A fitted model's guesses for possibly hypothetical materials (not first-principles results)

With ML-PBEsol, we obtain for a (11-20) slab of Sn3Ta2Hf4C4 (P63/mmc) an E_surf of 2.04 J/m2.
With ML-r2SCAN+rVV10, we obtain for a (011) slab of TcLaO4F2 (P21/c) an E_surf of 0.43 J/m2.
Calculations on a (11-20) slab of BeMg3Te4 (P6222) with ML-r2SCAN yield an E_surf of 0.33 J/m2.
With ML-r2SCAN, we obtain for a (101) slab of KScTe2O6 (Pnma) an E_surf of 0.40 J/m2.
With ML-r2SCAN, we obtain for the (001) surface of CaPtIn (Pnma) an E_surf of 1.05 J/m2.
With ML-r2SCAN+U, we obtain for a (010) slab of PtMgCu2O4 (Cmmm) an E_surf of 1.10 J/m2.
Calculations on a (111) slab of magnesioferrite (Fe2MgO4) with ML-r2SCAN yield an E_surf of 1.66 J/m2.
Calculations on a (112) slab of Cd3Be2TeS4 (Imma) with ML-r2SCAN+rVV10 yield an E_surf of 0.47 J/m2.
Calculations on the (01-15) surface of LiMg2BiTe (R3m) with ML-r2SCAN+rVV10 yield an E_surf of 0.51 J/m2.
With ML-r2SCAN+rVV10, we obtain for a (001) slab of V2CaO6 (C2/m) an E_surf of 0.61 J/m2.
With ML-r2SCAN, we obtain for a (100) slab of MoAlPt2Nd (P4/nmm) an E_surf of 1.65 J/m2.
Calculations on a (010) slab of W2BeO4 (Pnma) with ML-r2SCAN yield an E_surf of 1.85 J/m2.
Calculations on a (010) slab of P2WSe8 (P2) with ML-r2SCAN+rVV10 yield an E_surf of 0.15 J/m2.
Calculations on a (111) slab of WBiB3 (Cmcm) with ML-r2SCAN yield an E_surf of 0.73 J/m2.
Calculations on the (110) surface of HgBe3S4 (I-42m) with ML-r2SCAN+rVV10 yield an E_surf of 0.65 J/m2.
Calculations on a (221) slab of InAg2Ge (Cmmm) with ML-r2SCAN yield an E_surf of 0.54 J/m2.